Machine-learning estimates for materials that may not exist (not simulated directly)

ML-r2SCAN run on (01-11)-oriented trigonal praseodymium oxysulfide surface (P-3m1, trigonal) finished: filled surface-state position with respect to the VB maximum = 0.230 eV
ML-r²SCAN+rVV10 run on (001)-oriented triclinic US4Br5 surface (P-1, triclinic) finished: filled surface-state position with respect to the VB maximum = 0.159 eV
ML-r2SCAN run on (-221)-oriented triclinic H30C20S5N11 surface (P-1, triclinic) finished: filled surface-state position with respect to the VB maximum = 0.193 eV
ML-r²SCAN+U run on KHfO2 (P63/mmc), (10-10) surface finished: filled surface-state position with respect to the VB maximum = 0.182 eV
ML-r²SCAN+U run on (103)-oriented tetragonal Cr2Ba2TlF11 surface (I4/mmm, tetragonal) finished: filled surface-state position with respect to the VB maximum = 0.461 eV
ML-r2SCAN run on (010)-oriented orthorhombic PtGd2Cl6 surface (Ama2, orthorhombic) finished: filled surface-state position with respect to the VB maximum = 0.203 eV
ML-r2SCAN run on (110)-oriented monoclinic MoVZn2RbO8 surface (C2/c, monoclinic) finished: filled surface-state position with respect to the VB maximum = 0.339 eV
ML-r2SCAN run on (20-1)-oriented monoclinic Ga2Y4O9 surface (P21/c, monoclinic) finished: filled surface-state position with respect to the VB maximum = 0.76 eV